Predictions of a model fitted to DFT for possibly hypothetical materials (not first-principles results).

[ML-r²SCAN] V4La11O26 (P-1): ferromagnetic stabilization energy relative to the lowest competing magnetic order = 1 meV per magnetic atom
[ML-r2SCAN+rVV10 shifted to the HSE06 gap] Tl4Al2Na2K3Br15 (P-42m): ideal solar cell efficiency η (thickness L = 0.5 μm, direct absorption) = 0 %